Estimated by a model fitted to DFT

formula & functional & remark & work of separation [J/m²] \\
\hline
Ru (0001)/Al-terminated V$_2$AlC (0001) & ML-r²SCAN+rVV10 & this method has passed no lab check, and failed one on pairs that react & 4.8 \\
MoSe$_2$ (0001) grown on ilmenite-type CaSnO$_3$ (01$\bar{1}$2) & ML-r²SCAN+rVV10 & - & 0.4 \\
YFeO$_3$ (100) grown on GeSe (001) & ML-r²SCAN+rVV10 & - & 0.8 \\
Ni (111) grown on RuGa$_2$ (001) & ML-r²SCAN+rVV10 & this method failed a lab check: work of separation & 4 \\
MoP (10$\bar{1}$0) grown on V$_5$Si$_3$ (110) & ML-r²SCAN+rVV10 & - & 4.2 \\
R-3m NaScO2 (10-14)/R-3m RbLaS2 (10-14) & ML-r²SCAN+rVV10 & - & 0.6 \\
Ni$_3$Si (100) grown on HfH$_2$ (101) & ML-r²SCAN+rVV10 & - & 3.9 \\
TiO (201) grown on PtCoO$_2$ (01$\bar{1}$2) & ML-r²SCAN+rVV10 & - & 3 \\
P21/m TaS3(10-1) on Pm-3n Mo3Ge(110) & ML-r²SCAN+rVV10 & - & 2.3 \\
NbIr (101) grown on NbAu$_2$ (10$\bar{1}$1) & ML-r²SCAN+rVV10 & - & 4 \\
GaSb (100) grown on As$_2$O$_5$ (100) & ML-r²SCAN+rVV10 & - & 2.2 \\
Nb$_5$B$_6$ (010) grown on V$_5$Si$_3$ (110) & ML-r²SCAN+rVV10 & - & 5.4 \\